Estimated by a model fitted to DFT

- Fm-3m La(100) on C2/m TaSb2(10-1): ML-estimated r2SCAN+rVV10 work of interfacial separation 2.49 J/m2
- LaPd<sub>3</sub> (111) on top of MoN (11-20): ML-estimated r2SCAN+rVV10 work of interfacial separation 3.14 J/m2
- P4/mmm Ba2Nb5O9(001) on Fm-3m SnF3(100): ML-estimated r2SCAN+rVV10 (remark: this method failed a lab check: work of separation) work of interfacial separation 2.4 J/m2
- rhombohedral CuAlO<sub>2</sub> (01-12) on top of PrOCl (001): ML-estimated r2SCAN+rVV10 work of interfacial separation 0.43 J/m2
- Ni<sub>3</sub>Sn<sub>4</sub> (001) on top of LaCu<sub>2</sub> (0001): ML-estimated r2SCAN+rVV10 work of interfacial separation 2.3 J/m2
- Pt<sub>3</sub>Te<sub>4</sub> (0001) on top of Tl (10-11): ML-estimated r2SCAN+rVV10 work of interfacial separation 0.73 J/m2
- Fm-3m Co2FeGa(100) on Pm-3m PrCd(110): ML-estimated r2SCAN+rVV10 work of interfacial separation 3.02 J/m2
- LiBr (100) on top of CdF<sub>2</sub> (111): ML-estimated r2SCAN+rVV10 work of interfacial separation 0.43 J/m2
- Sr<sub>3</sub>SiO (100) on top of SrGd<sub>2</sub>O<sub>4</sub> (001): ML-estimated r2SCAN+rVV10 work of interfacial separation 1.09 J/m2
- Bi<sub>3</sub>Se<sub>4</sub> (0001) on top of NiMnSb (111): ML-estimated r2SCAN+rVV10 work of interfacial separation 1.98 J/m2
- NbIr<sub>3</sub> (100) on top of Bi<sub>2</sub>Se<sub>3</sub>O<sub>10</sub> (100): ML-estimated r2SCAN+rVV10 (remark: this method failed a lab check: work of separation) work of interfacial separation 3.06 J/m2
- ZnGa<sub>2</sub>Te<sub>4</sub> (100) on top of CuRhO<sub>2</sub> (10-11): ML-estimated r2SCAN+rVV10 work of interfacial separation 1.39 J/m2
- Y<sub>2</sub>BiO<sub>2</sub> (103) on top of hexagonal BN (0001): ML-estimated r2SCAN+rVV10 (remark: this method failed a lab check: work of separation) work of interfacial separation 0.33 J/m2
- Cmc21 Al4CO4(110) on Pnma SrCaSi(100): ML-estimated r2SCAN+rVV10 work of interfacial separation 1.68 J/m2
- Cu<sub>3</sub>Al (001) on top of YSi (001): ML-estimated r2SCAN+rVV10 work of interfacial separation 2.2 J/m2
- Im-3m Mo(100) on P42/mnm RuIn3(001): ML-estimated r2SCAN+rVV10 (remark: this method failed a lab check: work of separation) work of interfacial separation 3.04 J/m2